Surrogate-model predictions

estimated r²SCAN+rVV10 gives P4/mmm MnPt(110) on I4/mmm La2O2Te(103) (remark: this method failed a lab check: work of separation) a W_sep of 1.4 J/m2.
estimated r²SCAN+rVV10 gives P21/c MoO2(100) on Pm-3m MgPd(110) a W_sep of 1.53 J/m2.
estimated r²SCAN+rVV10 gives P63mc PbI2(0001) on F-43m BeTe(110) a W_sep of 0.15 J/m2.
estimated r²SCAN+rVV10 predicts that Immm V3B4(112) on P6/mmm MgB2(0001) has a W_sep of 4.75 J/m2.
estimated r²SCAN+rVV10 predicts that Pm-3m TmTl(111) on I4/mmm In(101) has a W_sep of 1.79 J/m2.
estimated r²SCAN+rVV10 gives Pnma SrCO3(001) on Cmc21 Ge2ON2(100) a W_sep of 1.62 J/m2.
estimated r²SCAN+rVV10 predicts that Cmcm LaRh(111) on Fm-3m Au(111) has a W_sep of 2.38 J/m2.
estimated r²SCAN+rVV10 gives Fm-3m CaO(100) on F-43m ThNiSn(100) a W_sep of 0.79 J/m2.
estimated r²SCAN+rVV10 gives P-62m Pd2Si(10-10) on R-3m Ge4As2Te7(0001) (remark: this method failed a lab check: work of separation) a W_sep of 1.13 J/m2.
estimated r²SCAN+rVV10 predicts that P21/c SrNb2O6(011) on P4mm PbTiO3(100) has a W_sep of 1.27 J/m2.
estimated r²SCAN+rVV10 gives I-42d SiO2(100) on R-3m SrZrN2(10-14) a W_sep of 1.79 J/m2.
estimated r²SCAN+rVV10 predicts that P63/mmc Tm(10-11) on I4/mmm SrGa4(112) has a W_sep of 2.31 J/m2.